{"compound": "Lu₃Ta₂Fe₄Ni₃C₈ (021)", "space_group": "Cm, no. 8", "method": "ML-RPBE", "adsorption energy of C by RPBE [eV]": 1.98}
{"compound": "PtNi₂H₃ (001)", "space_group": "Cmce, no. 64", "method": "ML-r²SCAN", "adsorption energy of H by r2SCAN [eV]": -0.51}
{"compound": "Ni6GaGe", "space_group": "P4/mmm", "system": "(110) surface", "method": "ML-RPBE", "adsorption energy of N by RPBE [eV]": -0.16}
{"compound": "AgBe₂GaS₄ (102)", "space_group": "I4̄2m, no. 121", "method": "ML-RPBE", "adsorption energy of H by RPBE [eV]": 0.81}
{"compound": "Ba₆MgNi₂Mo₃O₁₈ (103)", "space_group": "I4/mmm, no. 139", "method": "ML-RPBE", "adsorption energy of CO by RPBE [eV]": -0.41}
{"compound": "KBa₃RaPt₂ (101̄1)", "space_group": "P3̄m1, no. 164", "method": "ML-RPBE", "adsorption energy of O by RPBE [eV]": -1.51}
{"compound": "Hf₆BTe₂ (0001)", "space_group": "P6̄2m, no. 189", "method": "an ML model of the study of adsorption in HSE06 (starting from r²SCAN's structures)", "adsorption energy of CO by HSE06 [eV]": -3.35}
{"compound": "Nb₃Fe₂CoC₆ (110)", "space_group": "P4mm, no. 99", "method": "an ML model of the study of adsorption in HSE06+D4 (starting from r²SCAN's structures)", "adsorption energy of S by HSE06+D4 [eV]": -1.95}
{"compound": "LaScO3", "space_group": "Pnma", "system": "(100) surface", "method": "an ML model of the study of adsorption in HSE06 (starting from r²SCAN's structures)", "adsorption energy of OH by HSE06 [eV]": 1.06}
{"compound": "Zr3PbO", "space_group": "Cmcm", "system": "(130) surface", "method": "an ML model of the study of adsorption in HSE06 (starting from r²SCAN's structures)", "adsorption energy of OH by HSE06 [eV]": -2.15}
{"compound": "MgZrCuAu", "space_group": "F-43m", "system": "(110) surface", "method": "ML-RPBE", "adsorption energy of O by RPBE [eV]": -2.22}
{"compound": "Al3Ni2Sb16Rh3", "space_group": "P21/m", "system": "(111) surface", "method": "ML-RPBE", "adsorption energy of CH3 by RPBE [eV]": 0.56}
{"compound": "NdPt₃Ge (110)", "space_group": "P4mm, no. 99", "method": "ML-RPBE", "adsorption energy of O by RPBE [eV]": 0.06}
{"compound": "Mg₃RuC (100)", "space_group": "Pm3̄m, no. 221", "method": "ML-RPBE", "adsorption energy of H by RPBE [eV]": -0.47}
{"compound": "Ge₈Sb₃PRu₁₂ (010)", "space_group": "Cmmm, no. 65", "method": "ML-RPBE", "adsorption energy of CO by RPBE [eV]": -1.24}
{"compound": "Ag₂SnSeS₂ (100)", "space_group": "Cmc2₁, no. 36", "method": "an ML model of the study of adsorption in HSE06+D4 (starting from r²SCAN's structures)", "adsorption energy of S by HSE06+D4 [eV]": 1.14}
{"compound": "Sc3AlC4", "space_group": "Cm", "system": "(010) surface", "method": "an ML model of the study of adsorption in HSE06 (starting from r²SCAN's structures)", "adsorption energy of H by HSE06 [eV]": -1.18}
{"compound": "Ca5GeSi2", "space_group": "I4/mcm", "system": "(001) surface", "method": "ML-r²SCAN", "adsorption energy of OOH by r2SCAN [eV]": 1.53}
{"compound": "Ti₃ZrSb₇ (001)", "space_group": "Pnma, no. 62", "method": "ML-r²SCAN", "adsorption energy of H by r2SCAN [eV]": -0.18}
{"compound": "TeIr₃Ga₂ (101)", "space_group": "P4/mmm, no. 123", "method": "ML-RPBE", "adsorption energy of H by RPBE [eV]": -0.33}
{"compound": "Y4Ga2Te3Se2S5", "space_group": "C2", "system": "(001) surface", "method": "an ML model of the study of adsorption in HSE06+D4 (starting from r²SCAN's structures)", "adsorption energy of CO by HSE06+D4 [eV]": -0.54}
{"compound": "SnTe2", "space_group": "P-3m1", "system": "(01-13) surface", "method": "ML-RPBE", "adsorption energy of CO by RPBE [eV]": -0.05}
{"compound": "LiCaSb (111)", "space_group": "F4̄3m, no. 216", "method": "an ML model of the study of adsorption in HSE06+D4 (starting from r²SCAN+rVV10's structures)", "adsorption energy of CO by HSE06+D4 [eV]": -0.57}
{"compound": "Ge₃Te₄ (0001)", "space_group": "R3̄m, no. 166", "method": "ML-RPBE", "adsorption energy of S by RPBE [eV]": 0.90}